Estimates for ideal, clean interfaces

ML-predicted r2SCAN+rVV10 gives R-3m LaCuO2(01-12) on Pna21 ZnCl2(110) a work of separation of 0.72 J/m^2.

ML-predicted r2SCAN+rVV10 gives a film of cubic LuS(100) on cubic PdCu3(111) a work of separation of 2.24 J/m^2.

ML-predicted r2SCAN+rVV10 gives a film of fcc Cu(110) on 1T-PtTe2(0001) a work of separation of 1.51 J/m^2.

ML-predicted r2SCAN+rVV10 predicts that a film of tetragonal NbRu(110) on L12 NbRh3(111) has a work of separation of 5.11 J/m^2.

ML-predicted r2SCAN+rVV10 predicts that a film of orthorhombic AlGaN2(110) [wurtzite (10-10)] on monoclinic In2Ge2O7(111) has a work of separation of 2.14 J/m^2.

ML-predicted r2SCAN+rVV10 predicts that a film of A15 Nb3Au(110) on bixbyite Ho2O3(110) (remark: this method failed a lab check: work of separation) has a work of separation of 2.57 J/m^2.

ML-predicted r2SCAN+rVV10 gives Fm-3m LaP(100) on P42/mnm ZnF2(100) a work of separation of 0.87 J/m^2.

ML-predicted r2SCAN+rVV10 gives the SiO2(001) (α-cristobalite type)–Os(0001) interface (remark: this method failed a lab check: a work of adhesion's change between two substrates) a work of separation of 2.03 J/m^2.

ML-predicted r2SCAN+rVV10 predicts that a film of orthorhombic Sc2S3(001) on cubic ZnTe(110) has a work of separation of 0.33 J/m^2.

ML-predicted r2SCAN+rVV10 gives a film of rhombohedral Ni3S2(10-11) on cubic TaC(100) a work of separation of 1.53 J/m^2.

ML-predicted r2SCAN+rVV10 predicts that the O-terminated delafossite-type PtCoO2(0001)–Be(0001) interface (remark: this method has passed no lab check, and failed one on pairs that react) has a work of separation of 3.94 J/m^2.

ML-predicted r2SCAN+rVV10 gives a film of Cu3Au-type NbIr3(111) on cubic CdTe(111)A (remark: this method failed a lab check: work of separation) a work of separation of 1.52 J/m^2.